* C6Li8CdN10S2 (#14): ML-r2SCAN+rVV10 energy separation between the two highest valence bands 0.001 eV
* C9H10N4O4 (#2): ML-r2SCAN+rVV10 energy separation between the two highest valence bands 0.042 eV
* lanthanum copper gallium selenide La2CuGaSe5 (#14): ML-r²SCAN energy separation between the two highest valence bands 0.010 eV
* BaRaSc2Ag2Se6 (#101): ML-r²SCAN energy separation between the two highest valence bands 0.254 eV
* CdNb(LuF4)F6 (P21/c): ML-r²SCAN energy separation between the two highest valence bands 0.000 eV
* sodium phosphide NaP (#14): ML-r2SCAN+rVV10 energy separation between the two highest valence bands 0.012 eV
* barium cobalt vanadium oxide BaCo2V2O8 (#148): ML-r²SCAN energy separation between the two highest valence bands 0.013 eV
* ZnVO(AsO4) (#62): ML-r²SCAN energy separation between the two highest valence bands 0.004 eV
* PaBr4F (#87): ML-r2SCAN+rVV10 energy separation between the two highest valence bands 0.047 eV
* normal spinel MnGa2O4: ML-r²SCAN energy separation between the two highest valence bands 0.002 eV
* C6H8MgN10S2 (#14): ML-r2SCAN+rVV10 energy separation between the two highest valence bands 0.000 eV
* calcium indium scandium oxide Ca2InScO5 (#36): ML-r²SCAN energy separation between the two highest valence bands 0.003 eV
* Ba4La4BrCl3O8 (#166): ML-r2SCAN+rVV10 energy separation between the two highest valence bands 0.004 eV
* C14H10FNSe2 (#4): ML-r2SCAN+rVV10 energy separation between the two highest valence bands 0.001 eV
* C4H16Cl6As2Sn (#58): ML-r2SCAN+rVV10 energy separation between the two highest valence bands 0.001 eV
* Cd(C2NF3)2(AsF6)2 (#14): ML-r2SCAN+rVV10 energy separation between the two highest valence bands 0.000 eV
* strontium lanthanum aluminum selenide SrLaAlSe4 (#11): ML-r2SCAN+rVV10 energy separation between the two highest valence bands 0.384 eV
* C4H3IrI2As2 (#19): ML-r2SCAN+rVV10 energy separation between the two highest valence bands 0.000 eV
* Li2GaCu7N3F10 (#8): ML-r²SCAN energy separation between the two highest valence bands 0.075 eV
* Pb2CdI6 (P-31m): ML-r2SCAN+rVV10 energy separation between the two highest valence bands 0.140 eV
* CsAg5Se3 (P42/mnm): ML-r2SCAN+rVV10 energy separation between the two highest valence bands 0.006 eV
* SrPtTeO6 (#163): ML-r²SCAN energy separation between the two highest valence bands 0.000 eV
* TlNdAg2S3 (Pnma): ML-r²SCAN energy separation between the two highest valence bands 0.001 eV
* cesium lead yttrium bromide CsPbYBr6 (#163): ML-r2SCAN+rVV10 energy separation between the two highest valence bands 0.000 eV
* TlVO2(TeO3) (Pna21): ML-r²SCAN energy separation between the two highest valence bands 0.000 eV
* Rb6Ga2SiSb2S11 (#2): ML-r2SCAN+rVV10 energy separation between the two highest valence bands 0.007 eV
* potassium silver niobium telluride KAg2NbTe4 (#40): ML-r2SCAN+rVV10 energy separation between the two highest valence bands 0.091 eV
* C8H15N3S (P-1): ML-r2SCAN+rVV10 energy separation between the two highest valence bands 0.054 eV
* KAs2P2N7 (#7): ML-r²SCAN energy separation between the two highest valence bands 0.030 eV
* MgZnGeO4 (#12): ML-r²SCAN energy separation between the two highest valence bands 0.068 eV
* C15H13Br3Se5 (#2): ML-r2SCAN+rVV10 energy separation between the two highest valence bands 0.078 eV
* potassium neodymium niobium oxide KNd2NbO6 (#14): ML-r²SCAN energy separation between the two highest valence bands 0.002 eV